Learned estimates of DFT results.

ML-HSE06 + spin-orbit coupling predicts that InAs/In0.9375Ga0.0625P on GaAs0.625Sb0.375(110) (remark: this method failed a lab check) has a CBO (In0.9375Ga0.0625P relative to InAs) of 0.41 eV.
ML-HSE06 + spin-orbit coupling gives In0.75Ga0.25As/In0.25Ga0.75As0.75Sb0.25 on InP(110) (remark: this method failed a lab check) a CBO (In0.25Ga0.75As0.75Sb0.25 relative to In0.75Ga0.25As) of 0.21 eV.
ML-HSE06 + spin-orbit coupling predicts that the InAs0.4375P0.5625/Zn0.1875Mg0.8125Se heterojunction (substrate: GaP0.5Sb0.5(001)) (remark: this method failed a lab check) has a CBO (Zn0.1875Mg0.8125Se relative to InAs0.4375P0.5625) of 0.80 eV.
ML-HSE06 + spin-orbit coupling predicts that the GaAs0.6875Sb0.3125/In0.625Al0.375As heterojunction (substrate: GaAs(001)) (remark: this method failed a lab check) has a CBO (In0.625Al0.375As relative to GaAs0.6875Sb0.3125) of -0.13 eV.
ML-HSE06 + spin-orbit coupling gives the In0.3125Ga0.6875As0.0625Sb0.9375/In0.3125Ga0.6875Sb heterojunction (substrate: GaSb(001)) (remark: this method failed a lab check) a CBO (In0.3125Ga0.6875Sb relative to In0.3125Ga0.6875As0.0625Sb0.9375) of 0.07 eV.
ML-HSE06 + spin-orbit coupling predicts that the In0.6875Ga0.3125As/In0.1875Al0.8125As0.5625Sb0.4375 heterojunction (substrate: GaP(110)) (remark: this method failed a lab check) has a CBO (In0.1875Al0.8125As0.5625Sb0.4375 relative to In0.6875Ga0.3125As) of 0.19 eV.
ML-HSE06 + spin-orbit coupling gives the In0.25Ga0.75As/In0.3125Al0.375Ga0.3125As heterojunction (substrate: GaSb(001)) (remark: this method failed a lab check) a CBO (In0.3125Al0.375Ga0.3125As relative to In0.25Ga0.75As) of 0.39 eV.
ML-HSE06 + spin-orbit coupling gives the Al0.5Ga0.5As0.875Sb0.125/In0.0625Ga0.9375As0.8125P0.1875 heterojunction (substrate: GaAs(001)) (remark: this method failed a lab check) a CBO (In0.0625Ga0.9375As0.8125P0.1875 relative to Al0.5Ga0.5As0.875Sb0.125) of -0.30 eV.